These calculated values have been blurred a little, so none is exact.

Property: unrelaxed W$_{sep}$; system: the Al (111)/ML Bi$_{2}$Se$_{3}$ junction; approximate r2SCAN+rVV10 value: 0.41 J/m².
With approximate r2SCAN+rVV10, the unrelaxed W$_{sep}$ for the Ti (11$\bar{2}$0)/ML HfSe$_{2}$ junction (remark: the sheet didn't stay whole) is about 3.2 J/m².
For a system consisting of the TiTe$_{2}$/ML SnO junction, the approximate r2SCAN+rVV10 unrelaxed W$_{sep}$ is about 0.14 J/m².
For a system consisting of the Co (10$\bar{1}$0)/ML antimonene junction (remark: the sheet didn't stay whole), the approximate r2SCAN+rVV10 unrelaxed W$_{sep}$ is 3.02 J/m².
The approximate r2SCAN+rVV10 unrelaxed W$_{sep}$ for the Cu (100)/ML WSSe (S side down) junction is 1.24 J/m².
Applied to the Ti$_{3}$C$_{2}$Cl$_{2}$/ML PbI$_{2}$ junction, approximate r2SCAN+rVV10 gives the unrelaxed W$_{sep}$ as 0.0 J/m².
If approximate r2SCAN is used for FeRu on amorphous ZrO2 (remark: a learned potential made the glass), the resulting rigid work of separation is 2.4 J/m².
